Learned estimates of DFT results (not calculations)

Formula; Space group; Functional; Remark; Predicted band gap [eV]
Y2Mg2O5; R-3m; ML-r2SCAN; -; 4.13
Ti2Mg12N3; P3m1; ML-r2SCAN; -; 0.00
K4RbLiSb2Te8; Amm2; ML-r2SCAN+rVV10; -; 0.77
rhombohedral Y4MgNbCu2; R-3m; ML-r2SCAN; -; 0.00
Sc3NiGe2Sn3; P-62m; ML-r2SCAN; -; 0.00
triclinic O14H6Ir6S; P-1; ML-r2SCAN+D4; -; 0.40
orthorhombic Sm3Pd7Ga4; Cmc21; ML-r2SCAN; 4f levels left out; 0.00
triclinic Ba7MgCd7Ga7F51; P1; ML-r2SCAN; -; 5.36